Surrogate-model predictions

Q: What does ML-HSE06 give for the H–Mn complex (H_i–Mn_i) in diamond cubic elemental silicon in Fd-3m, #227 (remark: shallow levels aren't counted)?
A: The E_CBM - E(+/0) is 0.47 eV.